Surrogate-model predictions

Compound & Functional & Remark & Work of separation W_sep [J/m²] \\
\hline
Zr5Te6 (10-11)/CoPt (101) interface & estimated r²SCAN+rVV10 & - & 1.6 \\
PaIr3 (110)/ZnSnAs2 (110) interface & estimated r²SCAN+rVV10 & this method failed a lab check: work of separation & 3.5 \\
Mo(110) on LiTaO3(11−20) (lithium niobate structure) & estimated r²SCAN+rVV10 & this method failed a lab check: a work of adhesion's change between two substrates & 2.1 \\
Pm-3m VIr3(111) on R-3c InBO3(10-11) & estimated r²SCAN+rVV10 & this method failed a lab check: work of separation & 1.5 \\